## CaMg4Te5 [I-4]
ML-hybrid DFT (HSE06) results
estimated band gap: 3.42 eV